Estimated by a model fitted to DFT

Formula, Method, Remark, W_sep [J m-2]
CaMg2As2 (0001) covered by Tc (0001), ML-r²SCAN+rVV10, this method failed a lab check: work of separation, 1.81
MgO (100) covered by NiS (11-20), ML-r²SCAN+rVV10, this method failed a lab check: work of separation, 0.61
Pm-3m KMgH3(110) on I-42d ZnSiAs2(110), ML-r²SCAN+rVV10, -, 1.21
CuCl (110) covered by Y6WO12 (10-11), ML-r²SCAN+rVV10, -, 0.76
interface between CuAu (101) and fluorite-structured CdF2 (110), ML-r²SCAN+rVV10, this method failed a lab check: a work of adhesion's change between two substrates, 0.91
C2/m AlNbO4(20-1) on Pnnm Bi2O2S(021), ML-r²SCAN+rVV10, -, 1.07
LaMg3 (100) covered by Ni3Si (100), ML-r²SCAN+rVV10, -, 3.18
I-42d AgAlSe2(101) on P4/nmm NaMgAs(001), ML-r²SCAN+rVV10, -, 0.47
SrO2 (001) covered by CaH2 (001), ML-r²SCAN+rVV10, -, 0.63
interface between Ca (001) and rhombohedral MoB2-structured MoB2 (10−14), ML-r²SCAN+rVV10, "this method has passed no lab check, and failed one on pairs that react", 2.33
Nb5Se4 (110) covered by Ti3Ge (110), ML-r²SCAN+rVV10, -, 1.98
Nb5Ge3 (101) covered by TaN (10-10) (P-62m), ML-r²SCAN+rVV10, -, 4.59
orthorhombic BiVO4 (010) covered by Y3TaO7 (010), ML-r²SCAN+rVV10, -, 1.28
ScN (100) covered by Mo3Si (100), ML-r²SCAN+rVV10, this method failed a lab check: work of separation, 2.02
MgSc2S4 (110) covered by TiO2 (101) (I41/amd), ML-r²SCAN+rVV10, -, 0.8
Fm-3m Pt(110) on I4/mmm K2HgO2(001), ML-r²SCAN+rVV10, this method failed a lab check: work of separation, 0.55
CdZnTe2 (100) [zincblende (110)] covered by Sn (100), ML-r²SCAN+rVV10, this method failed a lab check: work of separation, 0.5
CaO (100) covered by RhSi (110), ML-r²SCAN+rVV10, this method failed a lab check: work of separation, 1.2
InP (110) covered by LaPb3 (110), ML-r²SCAN+rVV10, this method failed a lab check: work of separation, 1.1
cubic HfO2 (111) covered by CuAu (110), ML-r²SCAN+rVV10, this method failed a lab check: work of separation, 0.87
P6/mmm LaGa2(10-11) on Pm-3m FeRh(110), ML-r²SCAN+rVV10, -, 2.67
PtAs2 (110) covered by K2PtS2 (011), ML-r²SCAN+rVV10, -, 0.39
RbO (011) covered by TmNiSb (110), ML-r²SCAN+rVV10, -, 0.67
LaZn (110) covered by PdCu3 (100), ML-r²SCAN+rVV10, -, 2.96
TaAs2 (10-1) covered by Rh2P (111), ML-r²SCAN+rVV10, -, 1.88
P-3m1 Ta2C(0001) on Fm-3m Pd(111), ML-r²SCAN+rVV10, -, 5.67
Ti2O (01-11) covered by Cu (100), ML-r²SCAN+rVV10, -, 2.9
RbTmS2 (10-11) covered by AgAlS2 (110), ML-r²SCAN+rVV10, -, 0.63
YCu5 (10-10) covered by Ag3Sn (100), ML-r²SCAN+rVV10, -, 2.18
Ta2N (10-10) covered by Nb (110), ML-r²SCAN+rVV10, -, 4.3
NiS (11-20) covered by YGa2 (10-11), ML-r²SCAN+rVV10, -, 2.1
ZrNi3 (0001) covered by LaRu2 (111), ML-r²SCAN+rVV10, -, 3.49